Machine-learning estimates (not calculations).

Within ML-r²SCAN, Na2La8Mo2Au4O7 (R3m) is found to have a largest atomic moment of 0.9 μB. MnMgO2 (I-42d) was studied in ML-r2SCAN+U, where its largest atomic moment equals 4 μB.